ML-r2SCAN gives Mn2HgSiSe4 (space group No. 121) (temperature: 300 K) a median group velocity vg of the heat carriers of 1.34 km/s.